# ML estimates

| compound | space group | method | ΔHf [eV per atom] |
|---|---|---|---|
| Ta2Mn3Zn | P63/mmc | ML-DFT-r2SCAN | -0.08 |
| TlZn10AuSe8 | I4/m | ML-r2SCAN+rVV10 | -0.55 |
| CsMgPuSe3 | Cmcm | ML-r2SCAN+rVV10 | -1.71 |
| Mg10TaV3Cl4O18 | P63/mmc | ML-DFT-r2SCAN | -2.80 |
| NaCuP | C2/m | ML-DFT-r2SCAN | -0.33 |
| BaLaNiNbO6 | P1 | ML-r2SCAN+U | -3.01 |
| Sc4Ti4Ir2RhAu | R-3 | ML-DFT-r2SCAN | -0.71 |
| CaSnO2(OLi)2 | Pm | ML-r2SCAN+rVV10 | -2.39 |
| Ca3Rh5 | Cmmm | ML-DFT-r2SCAN | -0.27 |
| Ga3Sn4 | Pnma | ML-DFT-r2SCAN | 0.11 |
| Zr4TaTi6S6 | P21/m | ML-DFT-r2SCAN | -1.23 |
| Sr14CaBa | P4/mmm | ML-DFT-r2SCAN | 0.02 |
| CuNiScKrS4 | P21/c | ML-r2SCAN+rVV10 | -0.83 |
| Sr3GeO4(O2) | Pbcn | ML-DFT-r2SCAN | -2.52 |
| Y4GaS3 | P4122 | ML-DFT-r2SCAN | -1.90 |
| Sc5PtCd4 | P4/mmm | ML-DFT-r2SCAN | -0.52 |